We used a machine-learned model to estimate what the named method would give for every value below; these are not calculations or measurements. Some random noise has been added.

Property: work of separation; system: gold(111) deposited over 3.1e14 atoms/cm² of Si on Ti-terminated lead titanate (100) (remark: not checked against measurements); estimated DFT (r2SCAN) value: 1.07 J/m².
Evaluating the pair binding energy (energy cost of separating the pair) for neutral pair from neutral constituents for the Nb–Y complex (Nb_Ti–Y_Ti) in rutile (TiO2) with estimated hybrid DFT (HSE06) gives 3.02 eV.
With the estimated hybrid DFT (HSE06) functional, the binding energy E_b (positive means attraction) for neutral defects for a pair made of a substitutional Hf impurity at the Cd site and interstitial H in zinc-blende CdTe (F-43m, no. 216) works out to 1.4 eV.
Here the binding energy (positive if they attract) (between neutral defects) for O on C's site next to W on Si's site in 4H-SiC (P63mc) is given by estimated hybrid DFT (HSE06) as about 2.0 eV.
Using estimated r2SCAN+rVV10, we find that the relaxed work of adhesion for the chromium(110)/dinickel silicide (100) boundary decorated with 11.6 atoms/nm² of Cl (remark: this method has passed no lab check, and failed one on pairs that react) is 0.8 J/m².
Checked the estimated hybrid DFT (HSE06) pair binding energy (energy of the isolated neutral defects minus that of the neutral pair) for an extra Mo atom on the monolayer and the Si-on-Mo substitution side by side in monolayer molybdenum diselenide and got about 3.4 eV.
Modelling a complex of one vacancy and three Se and one N on adjoining lattice sites in diamond cubic silicon with estimated hybrid DFT (HSE06), one finds that the full dissociation energy (cost of separating the cluster into a vacancy and individual dopants, all neutral) is 10.7 eV.
The relaxed separation energy per unit area obtained with estimated DFT (r2SCAN) for a film of tin(100) on pentamolybdenum trisilicide (101) with a sheet density of 6.7e14 H atoms per cm² at the interface (remark: not checked against measurements) is 1.1 J/m².
With exchange and correlation described by estimated hybrid DFT (HSE06), the interstitial detachment energy (cost of moving the added interstitial far from the cluster, all species neutral) for a complex of one vacancy and four Ga on adjoining lattice sites in elemental silicon-I with Ta at an interstitial site attached is 1.7 eV.
For a system consisting of the Al3Sc(111)-on-C54-structured titanium disilicide (111) interface carrying S at 10.4 atoms per nm² (remark: this method has passed no lab check, and failed one on pairs that react), the estimated r2SCAN+rVV10 relaxed adhesion energy (work per area to split the interface, minimized over which surface keeps the impurity) is 1.35 J/m².
Within the estimated r2SCAN+rVV10 approximation, the work of adhesion (energy per area to part the interface into relaxed surfaces, leaving the impurity where the energy is lower) for the nickel monoaluminide (110)/dimolybdenum carbide (111) stack with a sheet density of 5.1e14 H atoms per cm² between the layers (remark: this method has passed no lab check, and failed one on pairs that react) takes the value 2.23 J/m².
The binding energy (positive if they attract) (between neutral defects) obtained with estimated hybrid DFT (HSE06) for Nb on Ga's site next to Ta on Ga's site in β-Ga2O3 (C2/m) is about -0.6 eV.
Modelling the Ta interstitial at the buried interface of LaZn5-covered germanium(100) (remark: an idealized interface) with estimated DFT (r2SCAN), one finds that the segregation energy (energy change on moving the dopant from inside the semiconductor to its most stable interface site) is -2.6 eV.
At the estimated DFT (r2SCAN) level, the relaxed separation work (lower of the values for leaving the impurity on the film or on the substrate) for O-terminated PtCoO2(0001) covered first with 2.1 H atoms per square nanometre and then with gold(111) (remark: not checked against measurements) is 0.4 J/m².
Going by estimated r2SCAN+rVV10, the impurity-modified work of separation for hafnium carbide (001) covered first with 4.7e14 atoms/cm² of Zr and then with Al3Sc(111) (remark: this method has passed no lab check, and failed one on pairs that react) should be about 2.9 J/m².
